Machine-learning estimates, not calculations

Crystal	Symmetry	Case	Functional	Charge-neutral pair binding energy [eV]
polar orthorhombic HfO2	Pca21	interstitial nitrogen beside interstitial copper	estimated HSE06	3.19